Machine-learned estimates follow: all values approximate what the named method would give, and none is a calculation or measurement. Some random noise has been added.

In this work, the binding energy (positive if they attract) (between neutral defects) for the H_{i}–Te_{Si} center in Si at the ML-HSE06 level is 0.37 eV.
The value we adopt for the ML-HSE06 pair binding energy (positive = bound) for neutral defects of tantalum incorporated on the molybdenum sublattice neighboring selenium incorporated on the sulfur sublattice in 2H-molybdenum disulphide (P6₃/mmc) is 0.43 eV.
ML-r2SCAN interface segregation energy (referenced to the dopant inside the semiconductor, negative if the best interface site attracts it) for an interface between Ca5Ge3 and Si(110) containing interstitial Mo (remark: an idealized interface): -1.6 eV.
Based on ML-HSE06, the binding energy (neutral pair from neutral constituents, positive if bound) for a pair made of interstitial sodium and a barium substitutional on germanium (Na_i–Ba_Ge) in zinc blende GeSi (alloy with ordered site occupancy) is estimated at about 2.0 eV.
The ML-HSE06 number for the pair binding energy for neutral defects (energy cost of separating the pair) of silicon-site tin complexed with an interstitial carbon atom in zincblende SiGe (an ordered alloy) is 0.3 eV.
The predicted complex binding energy for neutral pair from neutral constituents (positive if bound) for a nearest-neighbor Ni<sub>B</sub>–Cd<sub>B</sub> pair in c-boron nitride, using ML-HSE06, is 0.5 eV.
In the case of Zn on Si's site next to interstitial C in zinc-blende SiGe (F-43m, an ordered alloy), the binding energy (positive if they attract) (between neutral defects) from ML-HSE06 is about 1.46 eV.
System: an interstitial Al atom neighboring Bi substituting for As in cubic GaAs; functional: ML-HSE06; binding energy (positive if they attract) (between neutral defects): 0.1 eV.
ML-HSE06 | a substitutional Cu dopant complexed with interstitial Mn (Cu$_{Si}$–Mn$_{i}$) in Si | association energy for neutral pair from neutral constituents (isolated defects minus complex) | about 2.3 eV
Question: For a vacancy on the Se sublattice adjacent to W at a site normally held by Mo in single-layer MoSe2, what is the binding energy (separated minus paired, all defects neutral) in ML-HSE06? Answer: 0.6 eV.
Evaluating the pairing energy for neutral defects (> 0 is attractive) for a complex of Ge-site Ga and Ta at an interstitial site in α-quartz GeO2 with ML-HSE06 gives 4.2 eV.
For the binding energy (positive if they attract) (between neutral defects) of Au on N's site next to interstitial Cu in Si2N2O (Cmc21), ML-HSE06 yields 2.94 eV.
The ML-r²SCAN+rVV10 number for the relaxed separation work (lower of the values for leaving the impurity on the film or on the substrate) of Sn(100) bonded to MoB2(10-14) (rhombohedral MoB2 structure) with a sheet density of 2.1e14 F atoms per cm² in between (remark: this method has passed no lab check, and failed one on pairs that react) is 1.29 J/m².
The ML-r2SCAN value of the segregation energy per dopant atom for an extra Zn atom between lattice sites at the plane of contact between VNi2 and Ge(001) (remark: an idealized interface) is about -1.43 eV.
The ML-HSE06 value of the E_bind (isolated defects minus complex) for neutral pair from neutral constituents for the (Na_i + Br_C) complex in 3C-carborundum (F-43m) is 0.5 eV.
